Machine-learning estimates, not calculations

We ran ML-estimated HSE06 on Al on Ga's site next to a vacancy of Ga in zinc-blende GaSb (F-43m) and found that its association energy (positive = bound) for (Al_Ga–Vac_Ga) (q = -3) from Al_Ga (q = 0) + Vac_Ga (q = -3) is 0.02 eV.
When Te incorporated on the O sublattice paired with Y incorporated on the Si sublattice in alpha-quartz SiO2 is calculated with surrogate HSE06 (remark: shallow levels aren't counted), the (−/0) charge transition level above the VBM is 3.92 eV.